Neural-network predictions for possibly hypothetical materials

| Formula | Symmetry | Case | Functional | E$_f$ [eV] |
|---|---|---|---|---|
| MnNbF$_6$ | No. 225 | neutral vacancy on the fluorine sublattice, F-rich | ML-r2SCAN+U | 5.7 |
| BaMg(SeO$_3$)$_2$ | No. 14 | neutral vacancy on the selenium sublattice, Se-rich | ML-r2SCAN+rVV10 | 4.7 |
| AgIn2AlTe3Se2 | P1 | neutral Ag vacancy, Ag-rich | ML-r2SCAN+rVV10 | 0.9 |
| TiNiB$_4$ | No. 191 | neutral vacancy on the nickel sublattice, Ni-rich | ML-r²SCAN | 1.0 |
| NaVO4 | C2/m | neutral O vacancy, O-rich | ML-r2SCAN+U | 0.3 |
| CaNi$_3$O$_7$ | No. 148 | neutral vacancy on the oxygen sublattice, O-rich | ML-r2SCAN+U | 1.2 |
| low-temperature argyrodite Ag$_8$SnSe$_6$ | - | neutral vacancy on the selenium sublattice, Se-rich | ML-r2SCAN+rVV10 | 1.2 |
| Ta$_4$NiPd$_6$Rh$_{10}$ | No. 123 | neutral vacancy on the nickel sublattice, Ni-rich | ML-r²SCAN | 1.5 |
| Sr$_3$Pt$_7$Rh$_8$ | No. 189 | neutral vacancy on the platinum sublattice, Pt-rich | ML-r²SCAN | 1.3 |
| SnNO$_3$F | No. 14 | neutral vacancy on the oxygen sublattice, O-rich | ML-r2SCAN+rVV10 | 1.6 |
| Zr$_2$ON$_2$ | No. 139 | neutral vacancy on the nitrogen sublattice, N-rich | ML-r²SCAN | 3.9 |
| Ba$_6$Ga$_3$Au | No. 11 | neutral vacancy on the barium sublattice, Ba-rich | ML-r²SCAN | 1.2 |